Surrogate-model predictions for possibly hypothetical materials

AlGaTe₃(010) surface (Cc, No. 9) was studied in ML-RPBE, where its ΔE_N (RPBE) equals 1.37 eV. amorphous Hf55Cu34Si11 oxide was studied in ML-r2SCAN with HSE06's shift (remark: a learned potential made the glass; this method failed a lab check), where its estimated Eg (Tauc) equals 4.32 eV. Within ML-r2SCAN, largely disordered LaTi deposited on zirconia (remark: a learned potential made the glass) is found to have a rigid work of separation of 4.38 J m⁻². Within ML-r2SCAN+rVV10, nickel(111) bonded to magnesium tungstate (−111) (remark: this method failed a lab check) is found to have an ideal work of separation (W_sep) of 1.10 J m⁻².